Properties predicted by machine learning for real and hypothetical materials.

ML-r²SCAN with hybrid band edges run on amorphous P0.6Zr0.4O2.3 on GaN (remark: a learned potential made the glass; this method failed a lab check) finished: electron barrier = 3.2 eV
ML-r²SCAN with hybrid band edges run on InGaSb2 channel with an a-Si0.9Sc0.1O1.95 dielectric (remark: a learned potential made the glass; this method failed a lab check) finished: electron barrier = 4.5 eV
ML-r²SCAN with hybrid band edges run on GaN channel with an a-Tm0.9Mg0.1O1.45 dielectric (remark: a learned potential made the glass; this method failed a lab check; 4f levels left out) finished: electron barrier = 1.4 eV
ML-r²SCAN with hybrid band edges run on SiGe channel with an a-ScO1.09N0.27 dielectric (remark: a learned potential made the glass; this method failed a lab check) finished: electron barrier = 1.6 eV
ML-r²SCAN with hybrid band edges run on 4H-SiC channel with an a-Ca0.7Nb0.3O1.45 dielectric (remark: a learned potential made the glass; this method failed a lab check) finished: electron barrier = -0.4 eV
ML-r²SCAN with hybrid band edges run on 4H-SiC channel with an a-Be0.6La0.4O1.2 dielectric (remark: a learned potential made the glass; this method failed a lab check) finished: electron barrier = 0.9 eV
ML-r²SCAN with hybrid band edges run on GaN channel with an a-La0.7Be0.3O1.16N0.13 dielectric (remark: a learned potential made the glass; this method failed a lab check) finished: electron barrier = 1.4 eV
ML-r²SCAN with hybrid band edges run on amorphous Mg0.7Hf0.3O1.3 on monolayer MoSe2 (remark: a learned potential made the glass; this method failed a lab check) finished: electron barrier = 2.6 eV
ML-r²SCAN with hybrid band edges run on Ge channel with an a-Ta0.6Tm0.4N1.5 dielectric (remark: a learned potential made the glass; this method failed a lab check; 4f levels left out) finished: electron barrier = 1.1 eV
ML-r²SCAN with hybrid band edges run on ML MoS2 channel with an a-Zr0.6Zn0.4O1.6 dielectric (remark: a learned potential made the glass; this method failed a lab check) finished: electron barrier = 2.1 eV
ML-r²SCAN with hybrid band edges run on GaN channel with an a-Ti0.6Ga0.4O1.31N0.33 dielectric (remark: a learned potential made the glass; this method failed a lab check) finished: electron barrier = 0.7 eV
ML-r²SCAN with hybrid band edges run on amorphous Ta0.6Ge0.4Se2.3 on monolayer MoS2 (remark: a learned potential made the glass; this method failed a lab check) finished: electron barrier = 1.1 eV
ML-r²SCAN with hybrid band edges run on GaN channel with an a-Al0.9Ho0.1O1.5 dielectric (remark: a learned potential made the glass; this method failed a lab check; 4f levels left out) finished: electron barrier = 2.5 eV
ML-r²SCAN with hybrid band edges run on amorphous Nb0.7Ca0.3O2.05 on 4H-SiC (remark: a learned potential made the glass; this method failed a lab check) finished: electron barrier = -0.2 eV
ML-r²SCAN with hybrid band edges run on Si channel with an a-MgSiO3 dielectric (remark: a learned potential made the glass; this method failed a lab check) finished: electron barrier = 2.2 eV
ML-r²SCAN with hybrid band edges run on GaN channel with an a-Ga0.7Mg0.3O0.82N0.35 dielectric (remark: a learned potential made the glass; this method failed a lab check) finished: electron barrier = 0.2 eV